Output of a DFT surrogate

We ran ML-RPBE on the (01$\bar{1}$5) Ca$_2$Pd$_3$Au surface (R$\bar{3}$m) and found that its RPBE ΔE$_{ads}$(*H) is -0.48 eV.
We ran ML-r2SCAN on Sc$_8$Cu$_{18}$Ir$_7$Pt (R3m) and found that its resistivity ρ at 300 K is 41.5 μΩ·cm.
We ran ML-r²SCAN+rVV10 with HSE06 band edges on Tl(0001)/ZnO(10$\bar{1}$0) and found that its n-SBH is -0.03 eV.
We ran ML-r2SCAN on K$_3$Hf$_2$Nb$_3$O$_{13}$ (P$\bar{6}$2m) and found that its m$_e$* is 1.16 m_0.
When amorphous La76Si16Ge8 oxide is calculated with ML-r²SCAN with HSE06's shift (remark: a learned potential made the glass; this method failed a lab check), the estimated Tauc-plot optical bandgap is 5.31 eV.
We ran ML-r2SCAN on amorphous Nb43Ti35Zr22 oxide (remark: a learned potential made the glass) and found that its static relative permittivity is 25.9.
When MoMn2C (Pma2) is calculated with ML-r2SCAN, the resistivity ρ at 300 K is 68 μΩ·cm.
When amorphous Nb0.5Si0.5O1.37N0.59 on 3C-SiC is calculated with ML-r²SCAN with hybrid band edges (remark: a learned potential made the glass; this method failed a lab check), the conduction-band offset ΔE$_c$ (Nb$_{0.5}$Si$_{0.5}$O$_{1.37}$N$_{0.59}$ relative to 3C-SiC) is 1.04 eV.
We ran ML-HSE06 on a $\mathrm{Nb_{Sn}}$ center in Ca$_2$PtSnO$_6$ (P2$_1$/c) (remark: further charges may be stable) and found that its (+/0) donor level above the valence band is 2.14 eV.
We ran ML-r²SCAN+rVV10 with HSE06 band edges on Pnma Ni2Ge(001) on Fdd2 Ba3P4(100) (remark: this method failed a lab check) and found that its n-SBH is 0.44 eV.
When the junction between β-Ga$_2$O$_3$ and β-Al$_{1.25}$Ga$_{0.75}$O$_3$ on a (010) β-Al$_{1.5}$Ga$_{0.5}$O$_3$ substrate is calculated with an ML model of a dielectric-dependent hybrid + SOC (remark: this method failed a lab check), the conduction-band edge of β-Al$_{1.25}$Ga$_{0.75}$O$_3$ above that of β-Ga$_2$O$_3$ is 1.41 eV.
We ran ML-r²SCAN+U on Mg2CrV3O8 (R-3) and found that its E$_f$ is -2.69 eV atom⁻¹.